Machine-learning estimates, not calculations

crystal; theory; remark; result
Tl (0001)/NiGe (111) interface; surrogate r2SCAN+rVV10; this method has passed no lab check, and failed one on pairs that react; reversible work per unit area to separate the interface into two free surfaces 1.19 J m-2
Ca (001)/CaO (110) interface; surrogate r2SCAN+rVV10; this method failed a lab check: a work of adhesion's change between two substrates; reversible work per unit area to separate the interface into two free surfaces 1.36 J m-2
CsBr (110) (Pm-3m)/GaP (110) (F-43m) junction; surrogate r2SCAN+rVV10; -; work per unit area to separate the interface into two free surfaces 0.25 J m-2
Pnma PtSi(011) on R-3m NaErS2(0001); surrogate r2SCAN+rVV10; this method failed a lab check: work of separation; work per unit area to separate the interface into two free surfaces 0.62 J m-2
Zr2Ni (101) (I4/mcm)/ErMg (100) (Pm-3m) junction; surrogate r2SCAN+rVV10; -; work per unit area to separate the interface into two free surfaces 2.71 J m-2
PrPt2 (110) (Fd-3m)/CaF2 (110) (Fm-3m) junction; surrogate r2SCAN+rVV10; this method failed a lab check: work of separation; work per unit area to separate the interface into two free surfaces 0.99 J m-2
Zn (0001)/TiN (001) interface; surrogate r2SCAN+rVV10; this method has passed no lab check, and failed one on pairs that react; reversible work per unit area to separate the interface into two free surfaces 1.12 J m-2
Pd4S (001) (P-42_1c)/Y2BiO2 (101) (I4/mmm) junction; surrogate r2SCAN+rVV10; -; work per unit area to separate the interface into two free surfaces 2.22 J m-2
Y (0001)/SnO (001) interface; surrogate r2SCAN+rVV10; this method failed a lab check: a work of adhesion's change between two substrates; reversible work per unit area to separate the interface into two free surfaces 1.08 J m-2
Cr3C2 (001) (Pnma)/HfH2 (101) (I4/mmm) junction; surrogate r2SCAN+rVV10; -; work per unit area to separate the interface into two free surfaces 3.4 J m-2
As (0001) (R-3m)/Hf3Ge2 (110) (P4/mbm) junction; surrogate r2SCAN+rVV10; -; work per unit area to separate the interface into two free surfaces 2.16 J m-2
ZnSe (110) (F-43m)/HgCdTe2 (100) (P-4m2) [zincblende (110)] junction; surrogate r2SCAN+rVV10; -; work per unit area to separate the interface into two free surfaces 0.23 J m-2
I4/mmm In(101) on P21/c MoO2(10-1); surrogate r2SCAN+rVV10; -; work per unit area to separate the interface into two free surfaces 0.86 J m-2
TiGe2 (111) (Fddd)/MgCu2 (100) (Fd-3m) junction; surrogate r2SCAN+rVV10; -; work per unit area to separate the interface into two free surfaces 2.44 J m-2
Pt (100) (Fm-3m)/CuInS2 (103) (I-42d) junction; surrogate r2SCAN+rVV10; this method failed a lab check: work of separation; work per unit area to separate the interface into two free surfaces 2.51 J m-2
Pt2Si (100) (I4/mmm)/Cr2AlC (0001) (P6_3/mmc) junction; surrogate r2SCAN+rVV10; -; work per unit area to separate the interface into two free surfaces 4.29 J m-2